Formula, Space group, Case, Theory, Remark, Transition level above valence band (+1/0) [eV]
cesium holmium zinc telluride (CsHoZnTe3), "Cmcm, no. 63", Zr replacing Ho, ML-r2SCAN+rVV10 with HSE06 band edges, further charges may be stable; 4f levels left out, 1.15
MgSi4O9, "P-6c2, no. 188", Cl replacing O, ML-HSE06, further charges may be stable, 4.91
Pd9Ti3SO27, "Pm, no. 6", O vacancy, ML-DD-RSH-CAM, further charges may be stable, 1.47
lanthanum yttrium telluride (LaYTe3), "Cmcm, no. 63", F replacing Te, ML-HSE06, further charges may be stable, 0.49
calcium gallium arsenide (Ca5Ga2As6), "Pbam, no. 55", Mo replacing As, ML-HSE06, further charges may be stable, 0.24
lithium beryllium aluminum telluride (LiBe2AlTe4), "Pc, no. 7", Rh replacing Al, ML-r2SCAN+rVV10 with HSE06 band edges, further charges may be stable, 0.47
BaZrS3, Pnma, K on Ba's site, ML-r2SCAN+rVV10 with HSE06 band edges, further charges may be stable, 0.27
rubidium sodium scandium oxide (RbNa2ScO3), "Pmmn, no. 59", Hf replacing Na, ML-r2SCAN with HSE06 band edges, further charges may be stable, 4.33
ZnMgSeS, "P3m1, no. 156", Se vacancy, ML-r2SCAN with HSE06 band edges, further charges may be stable, 1.68
Cd4Se3S, "Pmm2, no. 25", S-on-Cd antisite defect, ML-DD-RSH-CAM, further charges may be stable, 0.75
magnesium cadmium zinc selenide (MgCdZn2Se4), "I-42m, no. 121", vanadium replacing Mg, ML-r2SCAN+rVV10 with HSE06 band edges, further charges may be stable, 1.65
silver mercury gallium sulfide (AgHg2GaS4), "I-42m, no. 121", La replacing Hg, ML-r2SCAN with HSE06 band edges, further charges may be stable, 1.18